Predictions of a model fitted to DFT for possibly hypothetical materials (not first-principles results):

formula; method; remark; electron barrier [eV]
WN/Ge(111) Schottky junction; ML-r²SCAN with HSE06 band edges; this method failed a lab check; 0.46